Calculated results with some random noise added

Calculations on a nearest-neighbor pair of an O_i interstitial and gallium substituting for aluminum in α-Al2O3 with approximate HSE06 yield a transition level above valence band (+1/0) of 0.97 eV.
With approximate HSE06, we obtain for Li substituting for Ga directly beside Cd substituting for Ga in wurtzite GaN (space group P63mc) a -2/-3 level relative to the VBM of 2.47 eV.
With approximate HSE06, we obtain for a single Ti atom replacing Hf directly beside the H_i defect in o-HfO2 (space group Pca21) a thermodynamic 0/-2 level above the valence band of 4.33 eV.
Calculations on Hf on Al's site next to O on N's site in wurtzite AlN (space group P63mc) with approximate HSE06 yield a transition level for 0/-1 relative to the VBM of 4.78 eV.
Calculations on the Ge_C-H_i complex in diamond (C) with approximate HSE06 (remark: Ge_C–H_i(0) is lower with its parts further apart) yield a thermodynamic charge transition level (0/-1) from the valence band of 4.04 eV.
Calculations on the Ti_Mg-V_O complex in MgO (space group Fm-3m) with approximate HSE06 yield a transition level above valence band (+3/+2) of 2 eV.
Calculations on In on Si's site next to Sn on Si's site in c-Si with approximate HSE06 (remark: at or just beyond a band edge in HSE06) yield a (+1/0) level measured from the valence band maximum of 0.27 eV.